Approximate values: calculated results with some random noise added.

With the approximate r²SCAN+rVV10 with HSE06 band edges functional, the valence band discontinuity ΔE<sub>v</sub> (positive if higher in As<sub>2</sub>Se<sub>3</sub>) for a film of monoclinic As<sub>2</sub>Se<sub>3</sub>(010) on monoclinic ZnWO<sub>4</sub>(110) works out to about 2.63 eV.
Approximate r²SCAN+rVV10 with HSE06 band edges puts the valence band discontinuity ΔE<sub>v</sub> (positive if higher in BN) for a film of cubic BN(100) on cubic MgSe(100) at -4.0 eV.
The approximate r²SCAN+rVV10 with HSE06 band edges data give the valence band discontinuity ΔE<sub>v</sub> (positive if higher in As<sub>2</sub>Se<sub>3</sub>) for a film of monoclinic As<sub>2</sub>Se<sub>3</sub>(010) on SiO<sub>2</sub>(100) [P4<sub>1</sub>2<sub>1</sub>2] as about 2.04 eV.
Approximate r²SCAN+rVV10 with HSE06 band edges valence band discontinuity ΔE<sub>v</sub> (positive if higher in SrAgP) for a film of hexagonal SrAgP(0001) on hexagonal BaAl<sub>2</sub>O<sub>4</sub>(0001): 4.20 eV.
Q: What is the approximate r²SCAN+rVV10 with HSE06 band edges valence band discontinuity ΔE<sub>v</sub> (positive if higher in BeSiN<sub>2</sub>) for a film of orthorhombic BeSiN<sub>2</sub>(010) on rhombohedral KLaTe<sub>2</sub>(10-14)? A: -1.2 eV.
